# Predictions of a model fitted to DFT for real and hypothetical materials (not calculations)

Crystal; Symmetry; Theory; me* [mₑ]
triclinic CdCe₃O₃(OH)₅·H₂O; P1̄; ML-r2SCAN+rVV10; 31
triclinic C₁₆H₂₁YClN; P1̄; ML-r2SCAN+rVV10; 8
Sb12Ir3RuO24; R3; ML-DFT (r2SCAN); 11
rhombohedral Sr₂CaB₂N₄; R3̄m; ML-DFT (r2SCAN); 0.5
orthorhombic La₅B₄N₉; Pbcm; ML-DFT (r2SCAN); 1.2
monoclinic Cs₂Ca₃Ge₁₆Br₄₂; Pm; ML-r2SCAN+rVV10; 0.7
rhombohedral double perovskite Ba₂BiSbO₆; -; ML-DFT (r2SCAN); 0.4
cubic Fr₂YCuBr₆; Fm3̄m; ML-r2SCAN+rVV10; 0.6
monoclinic C₁₁H₁₅N₅O₃S; P2₁; ML-r2SCAN+rVV10; 8
Na3Ho3Fe2F16; Pmm2; ML-DFT (r2SCAN); 6
rhombohedral LiWSbO₆; R3; ML-DFT (r2SCAN); 0.9
pseudo-scheelite caesium perrhenate; -; ML-DFT (r2SCAN); 7
RbEuPSe4; P21/m; ML-r2SCAN+rVV10; 0.7
Sr4Al2BiBO10; C2/c; ML-DFT (r2SCAN); 1.6
GaSnTe; R-3m; ML-r2SCAN+rVV10; 0.14
TiNb3Te6Br19Cl; P21; ML-r2SCAN+rVV10; 7
monoclinic Na₂Pa₂Bi₃Cl₁₅; P2₁; ML-r2SCAN+rVV10; 6
AgScOS; Cm; ML-DFT (r2SCAN); 0.8
rhombohedral zirconium dinitrate oxide; R3̄; ML-r2SCAN+rVV10; 3
trigonal Ra₇Cu₃H₁₇; P31c; ML-DFT (r2SCAN); 1.0
monoclinic CdIn₃GeP₅; P2₁; ML-HSE06 with spin-orbit coupling where it matters, over all directions; 0.10
orthorhombic Gd₂UO₆; Immm; ML-DFT (r2SCAN); 4
Ba7AcMg7Zn7As15; Immm; ML-r2SCAN+rVV10; 0.4
triclinic SrIn₂Se₄; P1; ML-r2SCAN+rVV10; 0.3